Machine-learning estimates (not simulated directly).

Crystal	Symmetry	Case	Functional	Remark	Ionization energy [eV]
Ba3Fe2TiO8	P4/mmm, No. 123	(1 0 3)-oriented surface	ML-r2SCAN+U	-	4.7
Ca2La2S5	Cmce, No. 64	(0 1 0)-oriented surface	ML-r2SCAN+rVV10	-	5.3
LiTbPbO4	Imma, No. 74	(1 1 0)-oriented surface	ML-DFT-r2SCAN	4f levels left out	5.9
NaCa2AlSe4	Pmn21, No. 31	(0 1 0)-oriented surface	ML-DFT-r2SCAN	-	5.3
Tl2GeBr4	Fmm2	(010) surface	ML-r2SCAN+rVV10	-	5.5
Mg4PoTe3	I-42m, No. 121	(1 0 2)-oriented surface	ML-r2SCAN+rVV10	-	5.8
Sr4GeN4	P21/c, No. 14	(1 1 1)-oriented surface	ML-DFT-r2SCAN	-	2.2
Pr8RhDy7O24	P-1, No. 2	(1 1 0)-oriented surface	ML-r2SCAN+U	4f levels left out	3.8